Cu7ZnP2 (I4/mmm) | ML-r2SCAN | shear modulus 44.1 GPa
TaGe2 (P6422), neutral Ta vacancy, Ta-rich | ML-r2SCAN | formation energy E_f 2.16 eV
K3Np2CoPd2O13 (C2/m) | ML-r2SCAN+U | ΔEf -1.86 eV atom⁻¹
interface of ZnS0.875Te0.125 with Cd0.875Mg0.125S, pseudomorphic on CdS(001) | ML-HSE06 + spin-orbit coupling (remark: this method failed a lab check) | Ev(ZnS0.875Te0.125) - Ev(Cd0.875Mg0.125S) 0.83 eV